Output of a DFT surrogate for known or invented materials:

ML-HSE06, on the structure from r2SCAN+rVV10 run on rhombohedral CaMgN2 (No. 166) finished: electronic permittivity in HSE06 = 5.01
ML-r2SCAN and r2SCAN+rVV10 run on rhombohedral Ge3Ir2Se3 (No. 148) finished: electronic permittivity = 13.2
ML-r2SCAN run on Rb2CaH4 (Ibam) finished: electronic permittivity = 2.76
ML-r2SCAN run on triclinic SrSi7P10 (No. 1) finished: electronic permittivity = 10.0
ML-r2SCAN+U and HSE06 run on orthorhombic perovskite lanthanum vanadite finished: electronic permittivity = 5.08
ML-r2SCAN run on monoclinic Ag3BS3 (No. 11) finished: electronic permittivity = 6.73
ML-r2SCAN run on rhombohedral YAuO2 (No. 166) finished: electronic permittivity = 5.12
ML-HSE06 run on Cs3GeF7 (P4/mbm) finished: electronic permittivity = 2.15
ML-HSEsol run on tetragonal Li2Ti3Pt2AuIn3 (No. 119) finished: electronic permittivity = 20.5
ML-HSE06 run on rhombohedral Rb3ZnHSe2O7 (No. 166) finished: electronic permittivity = 2.75
ML-r2SCAN and PBEsol run on Sn3Bi6Se4S8 (Pnma) finished: electronic permittivity = 16.3
ML-r2SCAN run on KV3O8 (Pc) finished: electronic permittivity by r2SCAN = 4.31
ML-HSE06, on the structure from r2SCAN+rVV10 run on cubic BaNiSe2O6 (No. 199) finished: electronic permittivity in HSE06 = 3.28
ML-r2SCAN and r2SCAN+rVV10 run on hexagonal La3CuPbS7 (No. 173) finished: electronic permittivity = 7.70
ML-HSE06 run on tetragonal Zn5NiPt3O11 (No. 87) finished: electronic permittivity = 5.58
ML-HSE06 run on rhombohedral NaCa2LaB2F14 (No. 146) finished: electronic permittivity = 1.99
ML-r2SCAN run on orthorhombic SrAgInSe3 (No. 63) finished: electronic permittivity by r2SCAN = 8.5
ML-r2SCAN run on gamma-Ba4Ta2O9 (No. 176) finished: electronic permittivity = 3.63
ML-r2SCAN run on orthorhombic BaCuScS3 (No. 63) finished: electronic permittivity by r2SCAN = 6.87
ML-r2SCAN run on monoclinic ZrIBr (No. 8) finished: electronic permittivity by r2SCAN = 9.8
ML-r2SCAN run on Ga2TeS4 (P42/mcm) finished: electronic permittivity by r2SCAN = 7.09
ML-r2SCAN run on CdCa2Ga2N4 (Cc) finished: electronic permittivity by r2SCAN = 6.05
ML-HSEsol run on rhombohedral AgAuF2 (No. 166) finished: electronic permittivity = 3.88
ML-r2SCAN run on Na6Li3BiSb2Te9 (P-31m) finished: electronic permittivity = 9.9